Surrogate-model predictions

ML-predicted HSE06 run on α-quartz SiO2, Al occupying one Si site directly beside a single Be atom replacing Si (remark: shallow levels aren't counted) finished: ε(+1/0) − E_V = 0.42 eV
ML-HSE06 run on HfO2 [Pca21], Fe interstitial in the 0 charge state, polar orthorhombic finished: migration barrier = 1.61 eV
ML-HSE06 run on fluorite CeO2, B occupying one Ce site in the first coordination shell of a single I atom replacing O (remark: shallow levels aren't counted) finished: location of ε(+2/0) above the valence band edge = 1.2 eV
surrogate HSE06 run on CuAu-I ordered InGaAs2 [P-4m2], I at an As site next to an O atom occupying an As site, an ordered alloy (remark: shallow levels aren't counted) finished: transition level for +3/+1 relative to the VBM = 0.36 eV